# Surrogate-model predictions (not calculations)

When a (100)-oriented monoclinic KSc3Te5 surface [C2/m] is calculated with ML-r2SCAN, the ionisation energy is 4.08 eV.

We ran ML-r2SCAN+rVV10 on the (112) surface of Zn2SnP2Te [I-4m2] and found that its ionisation energy is 5.38 eV.

We ran ML-r2SCAN+rVV10 on a (100)-oriented tetragonal Tl2PtSnS4 surface [I-42m] and found that its ionisation energy is 5.57 eV.

When a (100)-oriented orthorhombic Cd2Si5O12 surface [P212121] is calculated with ML-r2SCAN, the ionisation energy is 6.67 eV.

We ran ML-r2SCAN on a (0001)-oriented rhombohedral Be2SbBr surface [R-3m] and found that its ionisation energy is 4.83 eV.

We ran ML-r2SCAN on a (11-1)-oriented monoclinic Cu12Sn6TeO17 surface [P2/c] and found that its ionisation energy is 4.93 eV.

We ran ML-r2SCAN+rVV10 on a (0001)-oriented trigonal NaZn2ScS4 surface [P-3m1] and found that its ionisation energy is 2.71 eV.

We ran ML-r2SCAN+U on a (11-1)-oriented triclinic KNaCuSi4O10 surface [P-1] and found that its ionisation energy is 5.85 eV.